ML estimates for possibly hypothetical materials (not first-principles results)

glassy silicon aluminum oxynitride (Si0.69Al0.31O1.082N0.509) was studied in ML-r2SCAN (remark: a learned potential made the glass), where its form. energy equals -2.29 eV per atom.
amorphous Ge67In33 oxide was studied in ML-r2SCAN+rVV10 (remark: a learned potential made the glass), where its modulus of elasticity in tension equals 76 GPa.
Within ML-r2SCAN+rVV10 with HSE06 band edges, a Co(0001)/ZnWO4(010) stack is found to have a barrier height Φ_Bn of 0.58 eV.
the Be3Tc/amorphous Al2O3 interface was studied in ML-r2SCAN (remark: a learned potential made the glass), where its ideal work of separation with unrelaxed surfaces equals 2.84 J/m2.
Within ML-RPBE, the (100) facet of rhodium ditelluride [Pnnm, orthorhombic] is found to have an E_ads of CO (RPBE) of -0.66 eV.
a film of Pt(111) on Mg2Si(111) was studied in ML-r2SCAN+rVV10 (remark: this method failed a lab check), where its work of separation equals 2.86 J/m2.
Zn3BN3 [P6_3/mmc, hexagonal] was studied in ML-PBE0, where its estimated energy band gap equals 2.34 eV.
The neutral point defect V(Rh) in Rh3Mn [Cmcm, orthorhombic] (Rh-rich conditions) was studied in ML-r2SCAN, where its formation energy E_f equals 1.63 eV.
The (113) facet of Ti3Ir2Pd [P4/mmm, tetragonal] was studied in ML-r2SCAN, where its E_vac − E_F equals 4.11 eV.
the crystalline MoSc/amorphous ZrO2 interface, with 2 interfacial O atoms per nm² was studied in ML-r2SCAN (remark: a learned potential made the glass), where its ideal work of separation with unrelaxed surfaces equals 4.59 J/m2.
Within ML-r2SCAN+rVV10 with HSE06 band edges, a Hf(10-10) contact on Cu2CdGeTe4(001) (remark: this method failed a lab check) is found to have a barrier height Φ_Bn of 0.33 eV.
glassy Si0.67Y0.17B0.11Al0.05O1.84 was studied in ML-r2SCAN with HSE06's shift (remark: a learned potential made the glass; this method failed a lab check), where its estimated optical gap E_opt from Tauc extrapolation equals 6.72 eV.
Within ML-r2SCAN+rVV10, a film of tetragonal ZrO2(100) on AlSb(100), coincidence cell 2 (remark: this method failed a lab check) is found to have a work of separation of 1.41 J/m2.
Ti2S [Pnnm, orthorhombic] was studied in ML-PBEsol, where its room-temperature resistivity equals 90 μΩ cm.
The (114) facet of ScPdCo2 [I4/mmm, tetragonal] was studied in ML-r2SCAN, where its E_vac − E_F equals 3.91 eV.
Within ML-r2SCAN+U, ZnNi3(As2O7)2 [P2_1/c, monoclinic] is found to have an estimated energy band gap of 2.89 eV.